K2MoO4 (potassium molybdate(VI)) (Pnma), neutral oxygen vacancy, O-rich growth conditions
functional: ML-r2SCAN
E_f: 4.97 eV

SnZrO4 (tin zirconium oxide) (P2_1/c), neutral oxygen vacancy, O-rich growth conditions
functional: ML-r2SCAN
E_f: 4.69 eV

ThPt3Be2 (P6/mmm), neutral Pt vacancy, Pt-rich
functional: ML-PBEsol
E_f: 2.98 eV

SnWO4 (tin(II) tungstate) (P2/c), neutral oxygen vacancy, O-rich growth conditions
functional: ML-r2SCAN
E_f: 4.80 eV

intermetallic PrHgSn2 (P4/mmm), neutral tin vacancy, Sn-rich growth conditions
functional: ML-r2SCAN
E_f: 0.61 eV

AgZnVO4 (Pnma), neutral O vacancy, O-rich
functional: ML-r2SCAN
E_f: 3.81 eV

Mg3BC3 (P6_3/mmc), neutral magnesium vacancy, Mg-rich growth conditions
functional: ML-r2SCAN
E_f: 2.51 eV

ZnPdS2 (zinc palladium sulfide) (Cmcm), neutral sulfur vacancy, S-rich growth conditions
functional: ML-r2SCAN
E_f: 2.43 eV

Rb2Ta6Tc2O7 (rubidium tantalum technetium oxide) (Fmmm), neutral oxygen vacancy, O-rich growth conditions
functional: ML-r2SCAN
E_f: 5.80 eV

Pd5AgP (palladium silver phosphide) (P4/mmm), neutral phosphorus vacancy, P-rich growth conditions
functional: ML-r2SCAN
E_f: 3.43 eV

Mg3Cd2O5 (P4/nmm), neutral O vacancy, O-rich
functional: ML-r2SCAN
E_f: 3.43 eV

SnMoO4F2 (P-1), neutral fluorine vacancy, F-rich growth conditions
functional: ML-r2SCAN+rVV10
E_f: 4.02 eV